Surrogate-model predictions

compound; space group; system; functional; remark; result
3C-SiC; -; pair made of Si-site Al and C-site In; estimated HSE06; shallow levels aren't counted; (0/−1) level relative to the valence band maximum 1.65 eV
HfO2; Pca21; Cu on Hf's site next to Zr on Hf's site; ML-estimated HSE06; -; pair binding energy (energy released on pairing) for neutral pair from neutral constituents 0.12 eV
bixbyite In2O3; Ia-3, no. 206; pair made of In-site Hf and In-site W; ML-predicted HSE06; -; pair binding energy (energy released on pairing) for Hf_In^{•} + W_In^{•••} + e⁻ -> (Hf_In-W_In)^{•••} -0.53 eV
alpha-quartz SiO2; P3221; S on O's site next to Y on Si's site; ML-predicted HSE06; shallow levels aren't counted; (0/−1) level relative to the valence band maximum 3.48 eV
wurtzite GaN; -; pair made of Ga-site Ca and a Fe interstitial; estimated HSE06; -; pair binding energy (energy released on pairing) for Ca_Ga′ + Fe_i^{•} -> (Ca_Ga-Fe_i)^{×} 0.84 eV